Estimates from a network trained on simulations.

When the KSbO3/LaInO3 heterojunction, strained to PbTiO3 (001) is calculated with an ML model of a dielectric-dependent hybrid + SOC (remark: this method failed a lab check), the CBO (LaInO3 − KSbO3) is 3.95 eV.
We ran an ML model of a dielectric-dependent hybrid + SOC on BaZr0.25Ge0.75O3/Sr0.5Pb0.5Hf0.25Ti0.75O3 on K0.5Ag0.5TaO3(001) (remark: this method failed a lab check) and found that its CBO (Sr0.5Pb0.5Hf0.25Ti0.75O3 − BaZr0.25Ge0.75O3) is -0.19 eV.